# ML estimates for possibly hypothetical materials (not simulated directly)

ML-r2SCAN run on cubic HfCoPt2 [F-43m] finished: E_coh = 6.43 eV atom⁻¹
ML-r2SCAN run on hexagonal Zr5Pb3Se [P63/mcm] finished: ε2^inter(1 eV) = 28.4